Q: What does ML-r2SCAN give for amorphous SiO2/HfO2 with an oxide layer of 50% Ca and 50% Ce, at 10.9×10¹⁴ cations/cm² (remark: a learned potential made the glass; this method failed a lab check; the HfO2 is largely crystalline)?
A: The threshold shift is -0.632 V.

Task: estimate the ML-r2SCAN result for amorphous SiO2/HfO2 with an oxide layer of 75% B and 25% Na (remark: a learned potential made the glass; this method failed a lab check; the HfO2 is largely crystalline).
Answer: threshold shift -0.791 V

Task: estimate the ML-r2SCAN result for SiO2/HfO2 (amorphous, oxide dipole layer with Ta/Y = 75/25) (remark: a learned potential made the glass; this method failed a lab check; the HfO2 is largely crystalline).
Answer: threshold shift -0.167 V

Q: What does ML-r2SCAN give for a-SiO2/(La,Zr)O_x/a-HfO2 (interlayer with La:Zr = 50:50 and 10.9×10¹⁴ cations cm⁻²) (remark: a learned potential made the glass; this method failed a lab check; the HfO2 is largely crystalline)?
A: The threshold shift is -0.400 V.

Task: estimate the ML-r2SCAN result for SiO2/HfO2 (amorphous, oxide dipole layer with Pa/Ta = 75/25) (remark: a learned potential made the glass; this method failed a lab check; the HfO2 is largely crystalline).
Answer: threshold shift -0.207 V

Q: What does ML-r2SCAN give for SiO2/HfO2 (amorphous, oxide dipole layer with Dy/In = 50/50) (remark: a learned potential made the glass; this method failed a lab check; the HfO2 is largely crystalline)?
A: The threshold shift is -0.249 V.

Task: estimate the ML-r2SCAN result for SiO2/HfO2 (amorphous, oxide dipole layer with Ce/Te = 75/25) (remark: a learned potential made the glass; this method failed a lab check; the HfO2 is largely crystalline).
Answer: threshold shift -0.560 V

Task: estimate the ML-r2SCAN result for SiO2/HfO2 (amorphous, oxide dipole layer with Al/Ac = 75/25) (remark: a learned potential made the glass; this method failed a lab check; the HfO2 is largely crystalline).
Answer: threshold shift -0.141 V

Task: estimate the ML-r2SCAN result for SiO2/HfO2 (amorphous, oxide dipole layer with Ho/Mg = 50/50) (remark: a learned potential made the glass; this method failed a lab check; the HfO2 is largely crystalline).
Answer: threshold shift -0.343 V

Task: estimate the ML-r2SCAN result for an amorphous SiO2–HfO2 dielectric stack whose phosphorus oxide interlayer contains 3.6×10¹⁴ cations per square centimetre (remark: a learned potential made the glass; this method failed a lab check; the HfO2 is largely crystalline).
Answer: threshold shift -0.478 V

Q: What does ML-r2SCAN give for the a-SiO2/a-HfO2 interface with PbO_x interlayer (remark: a learned potential made the glass; this method failed a lab check; the HfO2 is largely crystalline)?
A: The threshold shift is -0.914 V.

Task: estimate the ML-r2SCAN result for amorphous SiO2/HfO2 with an oxide layer of 75% Dy and 25% Cs (remark: a learned potential made the glass; this method failed a lab check; the HfO2 is largely crystalline).
Answer: threshold shift -0.740 V

Task: estimate the ML-r2SCAN result for SiO2/HfO2 (amorphous, oxide dipole layer with Tb/Ba = 75/25) (remark: a learned potential made the glass; this method failed a lab check; the HfO2 is largely crystalline).
Answer: threshold shift -0.723 V

Task: estimate the ML-r2SCAN result for SiO2/HfO2 (amorphous, oxide dipole layer with Ca/Te = 50/50) (remark: a learned potential made the glass; this method failed a lab check; the HfO2 is largely crystalline).
Answer: threshold shift -0.746 V

Q: What does ML-r2SCAN give for a-SiO2/(Ba,V)O_x/a-HfO2 (interlayer with Ba:V = 50:50 and 3.6×10¹⁴ cations cm⁻²) (remark: a learned potential made the glass; this method failed a lab check; the HfO2 is largely crystalline)?
A: The threshold shift is -0.775 V.

Task: estimate the ML-r2SCAN result for SiO2/HfO2 (amorphous, oxide dipole layer with Ga/Ho = 75/25) (remark: a learned potential made the glass; this method failed a lab check; the HfO2 is largely crystalline).
Answer: threshold shift -0.020 V

Task: estimate the ML-r2SCAN result for SiO2/HfO2 (amorphous, oxide dipole layer with Lu/Th = 50/50) (remark: a learned potential made the glass; this method failed a lab check; the HfO2 is largely crystalline).
Answer: threshold shift -0.285 V

Task: estimate the ML-r2SCAN result for the a-SiO2/a-HfO2 interface with InO_x interlayer (remark: a learned potential made the glass; this method failed a lab check; the HfO2 is largely crystalline).
Answer: threshold shift -0.168 V

Q: What does ML-r2SCAN give for amorphous SiO2/HfO2 with an oxide layer of 75% Dy and 25% Y (remark: a learned potential made the glass; this method failed a lab check; the HfO2 is largely crystalline)?
A: The threshold shift is -0.388 V.

Q: What does ML-r2SCAN give for SiO2/HfO2 (amorphous, oxide dipole layer with Ta/B = 75/25) (remark: a learned potential made the glass; this method failed a lab check; the HfO2 is largely crystalline)?
A: The threshold shift is -0.211 V.

Task: estimate the ML-r2SCAN result for SiO2/HfO2 (amorphous, oxide dipole layer with Al/Ta = 50/50) (remark: a learned potential made the glass; this method failed a lab check; the HfO2 is largely crystalline).
Answer: threshold shift 0.065 V

Q: What does ML-r2SCAN give for SiO2/HfO2 (amorphous, oxide dipole layer with Gd/Nb = 75/25) (remark: a learned potential made the glass; this method failed a lab check; the HfO2 is largely crystalline)?
A: The threshold shift is -0.305 V.

Task: estimate the ML-r2SCAN result for a-SiO2/(Eu,V)O_x/a-HfO2 (interlayer with Eu:V = 50:50 and 10.9×10¹⁴ cations cm⁻²) (remark: a learned potential made the glass; this method failed a lab check; the HfO2 is largely crystalline).
Answer: threshold shift -0.274 V

Task: estimate the ML-r2SCAN result for a-SiO2/(Sc,W)O_x/a-HfO2 (interlayer with Sc:W = 50:50 and 10.9×10¹⁴ cations cm⁻²) (remark: a learned potential made the glass; this method failed a lab check; the HfO2 is largely crystalline).
Answer: threshold shift -0.140 V

Q: What does ML-r2SCAN give for SiO2/HfO2 (amorphous, oxide dipole layer with Ge/Sn = 50/50) (remark: a learned potential made the glass; this method failed a lab check; the HfO2 is largely crystalline)?
A: The threshold shift is -0.062 V.

Task: estimate the ML-r2SCAN result for SiO2/HfO2 (amorphous, oxide dipole layer with La/Ce = 50/50) (remark: a learned potential made the glass; this method failed a lab check; the HfO2 is largely crystalline).
Answer: threshold shift -0.543 V

Q: What does ML-r2SCAN give for SiO2/HfO2 (amorphous, oxide dipole layer with Ca/Lu = 50/50) (remark: a learned potential made the glass; this method failed a lab check; the HfO2 is largely crystalline)?
A: The threshold shift is -0.593 V.

Task: estimate the ML-r2SCAN result for amorphous SiO2/HfO2 with an oxide layer of 50% Tc and 50% Ti (remark: a learned potential made the glass; this method failed a lab check; the HfO2 is largely crystalline).
Answer: threshold shift -0.215 V

Q: What does ML-r2SCAN give for SiO2/HfO2 (amorphous, oxide dipole layer with Ti/Ca = 75/25) (remark: a learned potential made the glass; this method failed a lab check; the HfO2 is largely crystalline)?
A: The threshold shift is -0.266 V.

Q: What does ML-r2SCAN give for amorphous SiO2/HfO2 with an oxide layer of 75% Be and 25% B (remark: a learned potential made the glass; this method failed a lab check; the HfO2 is largely crystalline)?
A: The threshold shift is 0.077 V.

Q: What does ML-r2SCAN give for SiO2/HfO2 (amorphous, oxide dipole layer with Ho/B = 75/25) (remark: a learned potential made the glass; this method failed a lab check; the HfO2 is largely crystalline)?
A: The threshold shift is -0.279 V.

Q: What does ML-r2SCAN give for amorphous SiO2/HfO2 with an oxide layer of 75% Sr and 25% Ac (remark: a learned potential made the glass; this method failed a lab check; the HfO2 is largely crystalline)?
A: The threshold shift is -1.047 V.